Rh4PdPt8(1 1 -1) (C2/m) | ML-DFT-r2SCAN | surface formation energy: 2.08 J m-2
Mn2ZrF8 (I-4) | ML-DFT-HSE06 | high-frequency dielectric constant: 2.47
LuFe2Co10CuSb4 (Cm) | ML-r²SCAN+rVV10 | heat of formation: -0.04 eV/atom
tetragonal GeO2(100) with a Na(110) overlayer | ML-r²SCAN+rVV10 (remark: this method failed a lab check) | work of separation W_sep: 1.49 J m-2